Q: What does ML-r2SCAN with HSE06 band edges give for a HfZn2 contact on β-Ga2O3(-201) (remark: this method failed a lab check)?
A: The electron barrier height is -0.2 eV.

Task: estimate the ML-r2SCAN with HSE06's shift result for non-crystalline Si0.89Mg0.11OxNy (N/(N+O) = 0.33) (remark: a learned potential made the glass; this method failed a lab check).
Answer: predicted Tauc gap energy ET 5.5 eV

Task: estimate the ML-DFT-r2SCAN result for Sc4PrSnN (P-3m1).
Answer: enthalpy of formation -0.9 eV atom⁻¹

Q: What does ML-DFT-r2SCAN give for Ba10Si17 (Imm2)?
A: The enthalpy of formation is -0.5 eV atom⁻¹.